Machine-learning estimates for materials that may not exist.

## cubic SrCl<sub>2</sub>(110)/cubic TiC(100) interface
ML-r2SCAN+rVV10 results
remark: this method failed a lab check
work of separation: 0.4 J/m²

## cubic YH<sub>2</sub>(111)/tetragonal HfSiO<sub>4</sub>(101) interface
ML-r2SCAN+rVV10 results
remark: this method failed a lab check
work of separation: 1.3 J/m²